compound  space group  theory  result
monoclinic Mn2B2Te3Se(11-1) slab  C2, monoclinic  ML-DFT (r2SCAN)  γ_surf 0.26 J m-2
monoclinic Tl3InLa2Te2Se4  P2/m, monoclinic  ML-DFT (r2SCAN)  ΔH_f -1.19 eV/atom